Crystal & Symmetry & Case & Functional & Valence band maximum below the vacuum level [eV] \\
\hline
BeTiO$_3$(0001) slab & R$\bar{3}$ & from the bulk band edges & ML-DFT-r2SCAN & 7.13 \\
CaGeSiS4 & P21/m & (10-1) surface, from the bulk band edges & ML-DFT-HSE06 & 5.85 \\
Nb3Mo3Br8Cl4O6 & P-1 & (01-1) surface, from the bulk band edges & ML-r2SCAN+U & 6.61 \\
C$_{34}$H$_{44}$(1 0 0) slab & P$\bar{1}$ & from the bulk band edges & ML-DFT-r2SCAN & 4.78 \\
US2(SH)2 & Cmce, #64 & (010) surface, from the bulk band edges & ML-r2SCAN+rVV10 & 5.72 \\
Bi$_8$SiF$_6$(1 1 0) slab & P422 & from the bulk band edges & ML-DFT-r2SCAN & 4.61 \\
Sr$_2$NbN$_3$(0 0 1) slab & C2/c & from the bulk band edges & ML-DFT-r2SCAN & 4.43 \\
Ra2YbSbO6 & Fm-3m & (110) surface, from the bulk band edges & ML-DFT-r2SCAN & 5.70 \\
PtIn$_2$Se$_4$(1 0 0) slab & C2/m & from the bulk band edges & ML-DFT-r2SCAN & 5.24 \\
Ba$_6$SeO$_5$(1 1 1) slab & C2/m & from the bulk band edges & ML-DFT-HSE06 & 3.70 \\
BeZnTe2 & R-3m & (11-23) surface, from the bulk band edges & ML-r2SCAN+rVV10 & 5.13 \\
Si20H24N2O14Rb2 & P-1 & (001) surface, from the bulk band edges & ML-DFT-HSE06 & 6.00 \\